Estimates for ideal, clean interfaces

According to ML-predicted r²SCAN+rVV10, MgO(001) covered by Hf(0001) (remark: this method failed a lab check: a work of adhesion's change between two substrates) has a work of separation of 1.2 J/m2.
At the ML-predicted r²SCAN+rVV10 level, cubic Fe<sub>4</sub>N(100) on orthorhombic InPO<sub>4</sub>(011) (remark: this method failed a lab check: work of separation) shows a work of separation of 2.3 J/m2.
According to ML-predicted r²SCAN+rVV10, bcc Mo(110) on α-BiNbO<sub>4</sub>(010) (remark: this method failed a lab check: work of separation) has a work of separation of 1.5 J/m2.
According to ML-predicted r²SCAN+rVV10, MoSi<sub>2</sub>(110) covered by Ce(111) (remark: this method has passed no lab check, and failed one on pairs that react) has a work of separation of 2.9 J/m2.
At the ML-predicted r²SCAN+rVV10 level, orthorhombic HfSi(210) on orthorhombic ScSi(111) shows a work of separation of 2.6 J/m2.
At the ML-predicted r²SCAN+rVV10 level, L21 Co<sub>2</sub>FeGa(111) on orthorhombic IrSi(011) shows a work of separation of 4.1 J/m2.
At the ML-predicted r²SCAN+rVV10 level, tetragonal NbTe<sub>4</sub>(111) on hexagonal NbAu<sub>2</sub>(10-10) shows a work of separation of 2.8 J/m2.
According to ML-predicted r²SCAN+rVV10, cubic YP(100) on tetragonal Ga<sub>2</sub>AsP(001) [zincblende (100)] (remark: this method failed a lab check: work of separation) has a work of separation of 1.3 J/m2.
According to ML-predicted r²SCAN+rVV10, rhombohedral RhF<sub>3</sub>(0001) on rhombohedral AlF<sub>3</sub>(0001) has a work of separation of 0.8 J/m2.
At the ML-predicted r²SCAN+rVV10 level, rhombohedral Ga<sub>2</sub>O<sub>3</sub>(0001) on tetragonal TeO<sub>2</sub>(101) shows a work of separation of 1.2 J/m2.
At the ML-predicted r²SCAN+rVV10 level, trigonal AgScSe<sub>2</sub>(10-12) on rhombohedral SmSI(0001) shows a work of separation of 0.3 J/m2.
According to ML-predicted r²SCAN+rVV10, I-42d CuAlTe2(110) on P-3m1 BaMg2P2(0001) has a work of separation of 0.6 J/m2.
At the ML-predicted r²SCAN+rVV10 level, rhombohedral B<sub>13</sub>C<sub>2</sub>(01-15) on hexagonal SrPd<sub>5</sub>(11-21) shows a work of separation of 3.4 J/m2.
According to ML-predicted r²SCAN+rVV10, B<sub>27</sub>-TiB(210) on tetragonal NbP(101) has a work of separation of 3.6 J/m2.
At the ML-predicted r²SCAN+rVV10 level, hexagonal Re(0001) on monoclinic Hf<sub>2</sub>Te(001) shows a work of separation of 2.4 J/m2.
According to ML-predicted r²SCAN+rVV10, monoclinic TaSe<sub>3</sub>(001) on C40 TaGe<sub>2</sub>(10-10) has a work of separation of 1.5 J/m2.
At the ML-predicted r²SCAN+rVV10 level, fcc Pt(100) on cubic AgBr(110) (remark: this method failed a lab check: work of separation) shows a work of separation of 1.5 J/m2.
At the ML-predicted r²SCAN+rVV10 level, rhombohedral Ti<sub>5</sub>Al<sub>2</sub>C<sub>3</sub>(0001) on Mn5Si3-type Y<sub>5</sub>Si<sub>3</sub>(0001) shows a work of separation of 3 J/m2.
At the ML-predicted r²SCAN+rVV10 level, CrB-type TaB(001) on bcc Na(100) shows a work of separation of 1.3 J/m2.
At the ML-predicted r²SCAN+rVV10 level, fcc Pt(100) on hexagonal YCuO<sub>2</sub>(11-22) (remark: this method failed a lab check: work of separation) shows a work of separation of 1.7 J/m2.
At the ML-predicted r²SCAN+rVV10 level, orthorhombic FeAl<sub>6</sub>(001) on trigonal Ag<sub>2</sub>F(10-10) shows a work of separation of 3.2 J/m2.
According to ML-predicted r²SCAN+rVV10, Pnma Nb2C(100) on R-3 CaSnF6(11-20) (remark: this method failed a lab check: work of separation) has a work of separation of 2.9 J/m2.
At the ML-predicted r²SCAN+rVV10 level, HfGeO<sub>4</sub>(001) covered by Zr(0001) (remark: this method failed a lab check: a work of adhesion's change between two substrates) shows a work of separation of 3.9 J/m2.
At the ML-predicted r²SCAN+rVV10 level, tetragonal K₂PtCl₄(001) with a monoclinic BiVO₄(010) overlayer shows a work of separation of 0.2 J/m2.
At the ML-predicted r²SCAN+rVV10 level, hexagonal Dy(10-10) on bcc V(100) shows a work of separation of 2.9 J/m2.
According to ML-predicted r²SCAN+rVV10, P42/nmc ZrO2(101) on P-3m1 Pr2O2S(01-11) has a work of separation of 1.1 J/m2.
According to ML-predicted r²SCAN+rVV10, orthorhombic PdSi(101) on α-Al(111) has a work of separation of 2.2 J/m2.
At the ML-predicted r²SCAN+rVV10 level, D8m V<sub>5</sub>Si<sub>3</sub>(100) on hexagonal Tc(0001) shows a work of separation of 5.2 J/m2.
According to ML-predicted r²SCAN+rVV10, cubic Ir(110) on CsCl-type YbIn(111) has a work of separation of 3.8 J/m2.
At the ML-predicted r²SCAN+rVV10 level, tetragonal NbPd<sub>3</sub>(112) on hexagonal Hf(10-10) shows a work of separation of 4.2 J/m2.
According to ML-predicted r²SCAN+rVV10, ZrSi2-type HfGe<sub>2</sub>(010) on trigonal ZrS<sub>2</sub>(0001) (remark: this method failed a lab check: work of separation) has a work of separation of 1.2 J/m2.
At the ML-predicted r²SCAN+rVV10 level, cubic CoSi<sub>2</sub>(111) on orthorhombic IrSi(101) shows a work of separation of 3.2 J/m2.